These calculated values have been blurred a little, so none is exact

HfZrO4 [Pc], Ti at a site normally held by Hf and La on the Hf sublattice side by side, an ordered alloy by approximate HSE06 → ε(-2/-3) measured down from the conduction band edge 0.56 eV
baddeleyite-type HfO2, H_i interstitial by approximate HSE06 → +1/-1 ionization level above the VBM 3.97 eV
AlN, +1 state of Li atom at an interstitial site, wurtzite by approximate HSE06 → rate-limiting migration barrier (along [0 0 1]) 1.09 eV
silicon, Al on Si's site next to S on Si's site by approximate HSE06 → binding energy of the neutral pair 2.1 eV
rutile SnO2 [P42/mnm], F on O's site next to a vacancy of Sn by approximate HSE06 (remark: the host may rearrange around F_O–v_Sn(+1); the host may rearrange around F_O–v_Sn(0); F_O–v_Sn can rearrange into a lower defect) → ε(+1/0) − E_V 1.78 eV
Ru, vacancy-mediated Zn_Ru (V_Ru partner), hcp by approximate r2SCAN → energy barrier for diffusion (excluding formation) (in all three dimensions) 1.82 eV
zinc-blende GaAs, Mo_int carrying total charge +2, unpaired electrons: 2 by approximate r2SCAN (remark: If the spin changes on the way, to 4 unpaired electrons, the barrier in r2SCAN could be as low as 1.17 eV; If the spin changes on the way, to 4 unpaired electrons, the barrier in HSE06 could be as low as 1.20 eV) → hopping barrier for long-range diffusion (in all three dimensions) 2.01 eV
ZrSiO4 [I41/amd], N_O substitution beside Al replacing a Si atom by approximate HSE06 (remark: the host may rearrange around N_O(+4)) → complex binding energy, Al_Si(-1) + N_O(+4) → Al_Si–N_O(+3) 4.41 eV
β-Ga2O3, S substituting for O and a vacant Ga site side by side by approximate HSE06 (remark: S_O–v_Ga(+5) may not be converged; S_O–v_Ga can rearrange into a lower defect; S_O(+4) may not be converged; the host may rearrange around S_O(+4); v_Ga(+1) can rearrange into a lower defect; the host may rearrange around v_Ga(+1); v_Ga can rearrange into a lower defect) → binding energy (positive if they attract) (S_O(+4) + v_Ga(+1) → S_O–v_Ga(+5)) 7.37 eV
α-GaN, vacant Ga site with the Ca_Ga substitutional defect as its nearest neighbour by approximate HSE06 (remark: the host may rearrange around Ca_Ga–v_Ga(-1); Ca_Ga–v_Ga can rearrange into a lower defect) → defect-pair binding energy for Ca_Ga(-1) + v_Ga(0) → Ca_Ga–v_Ga(-1) 0.52 eV
theta-Al2O3 [C2/m], first-neighbour pair formed by a vacant Al site and Ga on the Al sublattice by approximate HSE06 (remark: Ga_Al–v_Al(-3) may not be converged) → ε(-2/-3) − E_V 2.59 eV
hafnon, HfSiO4, La substituting for Hf as a nearest neighbour of Ti at a site normally held by Hf by approximate HSE06 → depth of the -1/-2 level below the CBM 3.1 eV
C [Fd-3m], complex of B at a site normally held by C and the H_i defect at nearest-neighbour separation by approximate HSE06 → binding energy (attraction positive) for B_C(-1) + H_i(-1) → B_C–H_i(-2) -1.17 eV
bulk 2H-WSe2, missing W atom by approximate HSE06 → transition level above valence band (0/-1) 0.47 eV
monoclinic ZrO2, Ge on Zr's site next to Hf on Zr's site by approximate HSE06 → +1/0 level relative to the VBM 0.3 eV
β-Si3N4, Sn interstitial carrying total charge +2 by approximate HSE06 → migration barrier (along [0 0 1]) 0.28 eV